Surrogate-model predictions

At the surrogate r²SCAN+rVV10 level, a film of R-3m As(0001) on Fm-3m KI(100) (remark: this method failed a lab check: work of separation) shows a work of separation of 0.2 J/m².
According to surrogate r²SCAN+rVV10, a film of Fm-3m Yb(110) on Fm-3m SrO(100) (remark: this method failed a lab check: work of separation) has a work of separation of 0.9 J/m².
At the surrogate r²SCAN+rVV10 level, Pm-3m TiRu(100) on I-42d CuBSe2(101) (remark: this method failed a lab check: work of separation) shows a work of separation of 2.8 J/m².
At the surrogate r²SCAN+rVV10 level, a film of Fd-3m PrPt2(110) on Fm-3m HfC(100) shows a work of separation of 2.6 J/m².
According to surrogate r²SCAN+rVV10, a film of Im-3m Ta(111) on P-3m1 TiSe2(0001) has a work of separation of 2.3 J/m².
At the surrogate r²SCAN+rVV10 level, a film of Im-3m Ta(110) on Pnna BiTaO4(010) (remark: this method failed a lab check: work of separation) shows a work of separation of 1.8 J/m².
At the surrogate r²SCAN+rVV10 level, a film of Fddd TiGe2(111) on I4_1/amd Sn(110) shows a work of separation of 1.6 J/m².
According to surrogate r²SCAN+rVV10, a film of Pm-3m VRh3(100) on Fm-3m Au(110) has a work of separation of 3.6 J/m².
According to surrogate r²SCAN+rVV10, Pm-3m SmRh(110) on Fm-3m RbBr(100) (remark: this method failed a lab check: work of separation) has a work of separation of 0.5 J/m².
According to surrogate r²SCAN+rVV10, a film of Fm-3m Ir2P(110) on R-3m SnSb2Te4(0001) (remark: this method failed a lab check: work of separation) has a work of separation of 1.2 J/m².
According to surrogate r²SCAN+rVV10, a film of Im-3m Nb(110) on I4/mmm Gd2BiO2(101) has a work of separation of 2.4 J/m².
According to surrogate r²SCAN+rVV10, a film of R-3m YOF(0001) on C2/m Y2Si2O7(110) has a work of separation of 1.3 J/m².
According to surrogate r²SCAN+rVV10, a film of P-62m Pd2Ge(11-21) on Cmcm Zr3AlN(001) has a work of separation of 3.3 J/m².
According to surrogate r²SCAN+rVV10, a film of Pa-3 PdSb2(111) on Pm-3m PdCu3(111) has a work of separation of 2.4 J/m².
At the surrogate r²SCAN+rVV10 level, a film of P6_3/mmc Tm(0001) on Pbcn W2C(101) shows a work of separation of 4.3 J/m².
According to surrogate r²SCAN+rVV10, a film of C2/c BiO2(100) on R-3m CdCN2(11-20) has a work of separation of 0.5 J/m².
At the surrogate r²SCAN+rVV10 level, a film of Pnma TcP3(100) on 6H SiC(0001)B shows a work of separation of 3.7 J/m².
According to surrogate r²SCAN+rVV10, a film of Fm-3m ScSe(100) on C2/c Bi2Ti4O11(100) (remark: this method failed a lab check: work of separation) has a work of separation of 0.6 J/m².
At the surrogate r²SCAN+rVV10 level, a film of P6/mmm TiB2(0001) on Fm-3m TiN(100) shows a work of separation of 3.4 J/m².
According to surrogate r²SCAN+rVV10, a film of Fm-3m DyH2(110) on Fm-3m Ni(110) has a work of separation of 2.7 J/m².
According to surrogate r²SCAN+rVV10, R-3m RbLuS2(10-14) on P4mm PbTiO3(210) has a work of separation of 1.5 J/m².
According to surrogate r²SCAN+rVV10, a film of Fd-3m TiW(100) [bcc (100)] on I-4 Ni3P(110) has a work of separation of 3.9 J/m².
According to surrogate r²SCAN+rVV10, I-42m Cu2CdSnS4(001) on Fm-3m Na2S(111) has a work of separation of 0.6 J/m².
According to surrogate r²SCAN+rVV10, a film of P4/mmm MnPt(110) on R-3m CsICl2(01-12) (remark: this method failed a lab check: work of separation) has a work of separation of 1.4 J/m².
At the surrogate r²SCAN+rVV10 level, Im-3m W(111) on P6/mmm HfB2(10-11) shows a work of separation of 4.1 J/m².
At the surrogate r²SCAN+rVV10 level, Fm-3m TiN(100) on P4/mmm MnPt(110) shows a work of separation of 1.9 J/m².
According to surrogate r²SCAN+rVV10, a film of Cmcm TiSi2(021) on R-3m Ba2NF(0001) (remark: this method failed a lab check: work of separation) has a work of separation of 0.9 J/m².
At the surrogate r²SCAN+rVV10 level, a film of Fm-3m Ag(100) on I4/mmm NbGa3(101) shows a work of separation of 2.2 J/m².
At the surrogate r²SCAN+rVV10 level, a film of Pmmn Cu3Ge(100) on I-42d CuBSe2(103) (remark: this method failed a lab check: work of separation) shows a work of separation of 1.2 J/m².
At the surrogate r²SCAN+rVV10 level, a film of P4/mmm NbIr(110) on Fm-3m Al(111) shows a work of separation of 4.2 J/m².
According to surrogate r²SCAN+rVV10, a film of I4/mmm Ba2PbO4(110) on I-42d AgAlTe2(101) has a work of separation of 1.6 J/m².
According to surrogate r²SCAN+rVV10, a film of C2 Ni5Ge3(100) on P6_3/mmc Co(0001) has a work of separation of 3.7 J/m².